compound; method; remark; hole barrier from the first layer into the second [eV]
LaScO3–Ba0.5Ca0.5Zr0.25Hf0.75O3 heterointerface, strained to Ba0.5Pb0.5Ti0.25Ge0.75O3 (001); an ML model of a dielectric-dependent hybrid+SOC; this method failed a lab check; 0.6
β-Al1.25Ga0.75O3–β-Al1.25In0.25Ga0.5O3 heterointerface, strained to β-Ga2O3 (−201); an ML model of a dielectric-dependent hybrid+SOC; this method failed a lab check; -0.2
K0.5Ag0.5NbO3/LaScO3 on BiSc0.25In0.75O3(001); an ML model of a dielectric-dependent hybrid+SOC; this method failed a lab check; 0.5
β-Al1.25In0.25Ga0.5O3/β-Al1.25Ga0.75O3 on β-Ga2O3(001); an ML model of a dielectric-dependent hybrid+SOC; this method failed a lab check; 0.0
β-In0.5Ga1.5O3–β-Al1.5In0.5O3 heterointerface, strained to β-Al0.25In0.25Ga1.5O3 (−201); an ML model of a dielectric-dependent hybrid+SOC; this method failed a lab check; 0.4
NaSbO3–AgTa0.25Nb0.75O3 heterointerface, strained to Y0.5Bi0.5Ga0.25Lu0.75O3 (001); an ML model of a dielectric-dependent hybrid+SOC; this method failed a lab check; -1.2
β-Al0.5In0.5GaO3–β-Al0.75In0.25GaO3 heterointerface, strained to β-Al1.5Ga0.5O3 (−201); an ML model of a dielectric-dependent hybrid+SOC; this method failed a lab check; 0.4
Ba0.5Ca0.5Sn0.5Ti0.5O3–Ba0.5Sr0.5Zr0.5Sn0.5O3 heterointerface, strained to KTaO3 (001); an ML model of a dielectric-dependent hybrid+SOC; this method failed a lab check; 0.2
LaScO3/La0.5Bi0.5In0.5Sc0.5O3 on Ba0.5Pb0.5ZrO3(001); an ML model of a dielectric-dependent hybrid+SOC; this method failed a lab check; -0.6
Ba0.5Sr0.5Hf0.25Ge0.75O3/CsNbO3 on LaScO3(001); an ML model of a dielectric-dependent hybrid+SOC; this method failed a lab check; 0.0
BaHf0.75Ti0.25O3–LaSc0.25In0.75O3 heterointerface, strained to PbSnO3 (001); an ML model of a dielectric-dependent hybrid+SOC; this method failed a lab check; -0.3
CaHfO3–NaSbO3 heterointerface, strained to LaGaO3 (001); an ML model of a dielectric-dependent hybrid+SOC; this method failed a lab check; 0.6